Estimates, from a fitted model

Columns: ML-estimated band gap [electron-volts]; ML-estimated Young's modulus [gigapascals]; ML-estimated θ_D [kelvin]
Zn0.63Cd0.37Te: 1.96 52 194
BAsPbO5: 4.27 105 366
BaV2Se0.9S0.1O8 (Pnma, #62): 2.30 63 312
AgIn3P2S2: 1.25 58 233
MoS0.81Se1.19: 1.67 88 273
In0.3Al0.7Se: 2.29 36.3 202
Mg7Ti3Sb2O16: 3.48 177 572
Na2CdSnTe4: 1.11 22.4 144
Al2InAs2.8P0.2: 1.95 93 328
potassium hexachlorohafnate(IV): 5.06 21.3 179
LiCaP (F-43m, #216): 2.24 98 499
Pt0.582Pd0.388S2: 0.76 78 251
AgSb5O8: 2.65 49.4 237
BaSr2WO6: 3.67 114 325
Tm1.6Ge0.4O3: 5.26 188 421
Na0.1Li0.9GaSe2: 3.13 45.2 249
CuCo0.6Sn1.4S4: 0.88 79 286
NaTm2CdAs2P: 1.12 87 254
RbYZnTe3: 1.75 33.8 163
Sn2Bi2Te4Se: 0.32 47.8 161
LiAl1.14Sc0.86NaSe4 (I-42d, #122): 2.61 40.6 232
Dy3AlSe6 (Cmc21, #36): 2.25 72 233
NdAsSe2O: 1.18 68 227
NaAsPb2S3Rh3: 0.78 88 226
GaKS2: 3.65 37.4 249
Fe2TiS3.75Se0.25: 0.38 85 345
Cs6FePd3Br21: 1.25 14.6 115
Li3Fe0.8Rh0.2N: 1.14 97 495
Rb2Hf2Hg3O8: 3.29 67 204
AgMgAsS3: 2.20 48.5 244
CsGe0.2Pb0.8Br3: 2.16 19.6 124
BiOBr0.09I0.91: 1.72 48.3 147